Estimated by a model fitted to DFT

HfO2 in Pca21, C on Hf's site next to Te on O's site
functional: ML-predicted HSE06
binding energy of the complex (positive if bound) for (C<sub>Hf</sub>-Te<sub>O</sub>) (q = -6) formed from C<sub>Hf</sub> (q = -4) + Te<sub>O</sub> (q = -2): 2.37 eV